Q: What does ML-r²SCAN+rVV10 give for a (0001) slab of chromium ditelluride (CrTe₂) (space group P6₃mc)?
A: The work function is 5.32 eV.

Q: What does ML-r²SCAN with HSE06's shift give for amorphous Nb74Ta26 oxide (remark: a learned potential made the glass; this method failed a lab check)?
A: The predicted Tauc gap is 4.20 eV.

Q: What does ML-r2SCAN give for Cd₂H₁₀K₃Na₃ (space group I4/mcm)?
A: The electronic permittivity is 3.04.

Q: What does ML-r²SCAN+rVV10 with HSE06 band edges give for interstitial antimony in Cl₈FrH₂Sb (space group P1̄) (remark: further charges may be stable)?
A: The transition level above valence band (+1/0) is 2.07 eV.